La(111)–BaF2(110) interface by ML-r2SCAN+rVV10 with HSE06 band edges => Φ_Bn 1.80 eV
CuPd(110)–LaGaO3(010) interface by ML-r2SCAN+rVV10 with HSE06 band edges => Φ_Bn 3.22 eV
W(110) on Ga2O3(100) (β-gallia structure) by ML-r2SCAN+rVV10 with HSE06 band edges => Φ_Bn 0.29 eV
AgMg(110)–β-gallia-structured Al2O3(100) interface by ML-r2SCAN+rVV10 with HSE06 band edges => Φ_Bn 1.91 eV
Pt(001)–LiCl(001) interface by ML-r2SCAN+rVV10 with HSE06 band edges => Φ_Bn 4.53 eV
Al(001)–Li3PO4(010) interface by ML-r2SCAN+rVV10 with HSE06 band edges => Φ_Bn 3.69 eV
Pt(111) on BeO(10−10) (wurtzite structure) by ML-r2SCAN+rVV10 with HSE06 band edges => Φ_Bn 6.16 eV
CuPd(110)–K-terminated KMgF3(001) interface by ML-r2SCAN+rVV10 with HSE06 band edges => Φ_Bn 5.57 eV